Neural-network predictions for real and hypothetical materials

stack with a mixed oxide of germanium (50%) and europium (50%) between amorphous SiO2 and amorphous HfO2
functional: ML-r²SCAN
remark: a learned potential made the glass; this method failed a lab check; the HfO2 is largely crystalline
Vth change: -0.262 V